Estimates, from a fitted model

Columns: ML-estimated refractive index n; ML-estimated modulus of rigidity [GPa]
Na₂CuCl₄H₄O₂, 1.6 10
Na₃CdSi₂ClO₆, 1.6 28
MnH₄O₂F₂, 1.5 18
lanthanum aluminum sulfide LaAlS₃, 2.7 37
La2S4O11, 1.7 19
Mg₃Zn₂TeWO₁₁, 2.0 66
TmBiP₂PdO₉, 1.9 40
Br₁₂Ga₂Li₃Na₃, 1.7 7.2